The following values are all machine-learning estimates of the named functional's results, rather than calculations or measurements. Some random noise has been added.

At the ML-r2SCAN level, the relaxed interfacial work of separation for the interface between Ca(001) and ScB2(10-11) (aluminium diboride structure) containing P at 1.38 monolayer coverage (remark: not checked against measurements) is 0.6 J/m2.
Based on ML-r2SCAN, the work of separation (relaxed, with the impurity staying on whichever surface gives the lower energy) for W(110) on Hf-ended orthorhombic perovskite-type SrHfO3(101) with 1/4 ML of C where the two meet (remark: not checked against measurements) is estimated at 0.90 J/m2.
Estimated work of separation for an interface holding 1.1e15 S atoms per square centimetre between Ni(001) and bixbyite-type In2O3(110) (remark: this method failed a lab check: a work of adhesion's change between two substrates) (ML-r2SCAN+rVV10): 0.7 J/m².
With ML-r2SCAN, the work of separation (relaxed separated slabs minus the joined interface, per unit area, with the impurity on its preferred side) for an interface holding an amount of S equivalent to 1/2 ML between W(110) and anti-rutile-type Ti2N(111) (remark: not checked against measurements) is 1.31 J/m².
Entry for the interface between Mo(110) and aluminium diboride-type ScB2(10-11) containing 11.9 atoms/nm² of N (remark: not checked against measurements): ML-r2SCAN work of separation after relaxation = 3.51 J/m².
For Au(111) deposited over Ti at a coverage of 0.38 ML on C49-type TiSi2(001) (remark: this method has passed no lab check, and failed one on pairs that react), ML-r2SCAN+rVV10 gives the work of separation as about 2.8 J/m2.
The ML-r2SCAN+rVV10 data give the work of adhesion (energy per area to part the interface into relaxed surfaces, leaving the impurity where the energy is lower) for Mg(0001) on calcium hexaboride-type LaB6(111) with 7.6 atoms/nm² of Ti trapped beneath the film (remark: this method has passed no lab check, and failed one on pairs that react) as 2.02 J/m².
In the ML-r2SCAN+rVV10 description of the Ag(111)/ZrO2-ended cubic perovskite-type BaZrO3(001) interface after the addition of 10.2 atoms of P per square nanometre (remark: this method failed a lab check: a work of adhesion's change between two substrates), the relaxed adhesion energy (work per area to split the interface, minimized over which surface keeps the impurity) is 0.58 J/m2.
For the Fe(110)/Pt-ended PtCoO2(0001) (delafossite structure) stack with 8.8e14 H atoms per square centimetre between the layers (remark: this method has passed no lab check, and failed one on pairs that react), the relaxed film-substrate work of separation at the ML-r2SCAN+rVV10 level of theory is 3.93 J/m².
For a system consisting of the Ta(110)/TiAl-ended antiperovskite-type Ti3AlN(001) interface after the addition of F at 8.9 atoms per nm² (remark: not checked against measurements), the ML-r2SCAN work of separation (relaxed separated slabs minus the joined interface, per unit area, with the impurity on its preferred side) is 0.9 J/m².
ML-r2SCAN+rVV10 puts the relaxed separation work (lower of the values for leaving the impurity on the film or on the substrate) for the Ir(111)/V-ended aluminium diboride-type VB2(0001) interface with Cl at 3/4 monolayer coverage (remark: this method has passed no lab check, and failed one on pairs that react) at 0.6 J/m2.
For the relaxed work of separation (cost per unit area of detaching the film, with the impurity on the more favourable face) for Ir(111) bonded to MoB2(10-14) (rhombohedral MoB2 structure) with 7.1e14 atoms/cm² of S in between (remark: not checked against measurements), the ML-r2SCAN value is about 0.6 J/m².
For Tl(0001) deposited over 5.3 O atoms per square nanometre on molybdenum disilicide-type MoSi2(101) (remark: not checked against measurements), ML-r2SCAN gives the relaxed interfacial work of separation as 0.84 J/m2.
Based on ML-r2SCAN+rVV10, the work of separation for W(110) on polar orthorhombic hafnia-type HfO2(210) with H at a dose of 9.6e14 cm^-2 trapped beneath the film (remark: this method failed a lab check: a work of adhesion's change between two substrates) is estimated at 1.1 J/m2.
Question: For a film of Au(111) on rhenium trioxide-type ReO3(110) with 3.8 Zr atoms per square nanometre at the interface (remark: this method has passed no lab check, and failed one on pairs that react), what is the relaxed film-substrate work of separation in ML-r2SCAN+rVV10? Answer: 1.6 J/m2.
Property: relaxed separation work (lower of the values for leaving the impurity on the film or on the substrate); system: the Cr(110)-on-wurtzite-type ZnO(10-10) interface carrying 0.19 ML of Cl (remark: not checked against measurements); ML-r2SCAN value: about 0.7 J/m2.
Within the ML-r2SCAN approximation, the film-substrate work of separation (including relaxation, with the impurity remaining on the surface where it is more stable) for the Pt(001)-on-Re-ended rhenium diboride-type ReB2(0001) interface carrying 11.5 S atoms per square nanometre (remark: not checked against measurements) takes the value 0.6 J/m2.
Within the ML-r2SCAN approximation, the relaxed work of separation (impurity left on the energetically preferred surface) for Al3Sc(111) in contact with 4H-type SiC(11-20) across an interface containing 4.7 B atoms per square nanometre (remark: not checked against measurements) takes the value 2.7 J/m2.
